{"formula": "Na₂SrAl₄", "sg": "C2/c", "xc": "ML-r²SCAN", "formation energy [eV per atom]": -0.11}
{"formula": "LaGa₂As", "sg": "C2/m", "xc": "ML-r2SCAN+rVV10", "estimated band gap [eV]": 0.00}
{"formula": "Ca4Ag2O", "sg": "P21/m", "case": "(101) surface", "xc": "an ML model of the study of adsorption in HSE06 (starting from r2SCAN+rVV10's structures)", "adsorption energy of H by HSE06 [eV]": -0.74}
{"formula": "CaTm₂Zn₂Cd₂Ru₂", "sg": "P6₃mc", "xc": "ML-r²SCAN", "plasma frequency [eV]": 3.08}
{"formula": "SrCa₂As₂", "sg": "P3̄m1", "case": "point defect Sc_Sr", "xc": "ML-r2SCAN+rVV10 with HSE06 band edges", "remark": "further charges may be stable", "transition level above valence band (+1/0) [eV]": 1.70}
{"formula": "CaPtGa₄", "sg": "Cmcm", "case": "Ga–Pt antisite pair, charge: 0", "xc": "ML-r²SCAN", "energy to exchange two nearby atoms [eV]": 0.93}
{"formula": "Ho₂MgTiO₆", "sg": "P2₁/c", "xc": "ML-r²SCAN", "hole mass [m_e]": 3.3}
{"formula": "amorphous aluminum yttrium silicon scandium oxide (Al₀.₄₈Y₀.₂₄Si₀.₁₈Sc₀.₁O₁.₅₉)", "xc": "an ML model of a learned potential", "density [g/cm³]": 3.51}